- amorphous AsSbTeSe (atomic ratio As:Sb:Te:Se = 16:12:32:40): ML-r²SCAN+D3 (remark: a learned potential made the glass) ΔE_form 0.0 eV atom⁻¹
- amorphous Si–Mg–Sc–O–N (24.4 at.% Si, 8.4 at.% Mg, 7.2 at.% Sc, 43.8 at.% O and 16.2 at.% N): ML-DFT-r2SCAN (remark: a learned potential made the glass) ΔE_form -2.5 eV atom⁻¹